Properties predicted by machine learning for materials that may not exist (not first-principles results):

When the In₀.₁₈₇₅Al₀.₈₁₂₅As₀.₈₁₂₅Sb₀.₁₈₇₅/GaAs₀.₈₁₂₅P₀.₁₈₇₅ interface on GaAs(001) is calculated with ML-HSE06 + spin-orbit coupling (remark: this method failed a lab check), the CBO (GaAs₀.₈₁₂₅P₀.₁₈₇₅ relative to In₀.₁₈₇₅Al₀.₈₁₂₅As₀.₈₁₂₅Sb₀.₁₈₇₅) is 0.0 eV.
We ran ML-HSE06 + spin-orbit coupling on the Sn/In₀.₃₇₅Al₀.₀₆₂₅Ga₀.₅₆₂₅P interface on GaAs(110) (remark: this method failed a lab check) and found that its CBO (In₀.₃₇₅Al₀.₀₆₂₅Ga₀.₅₆₂₅P relative to Sn) is 0.5 eV.